Learned estimates of DFT results for materials that may not exist (not first-principles results).

Within ML-r2SCAN, ThSiO4 (I41/amd) is found to have a static dielectric constant ε_0 of 12.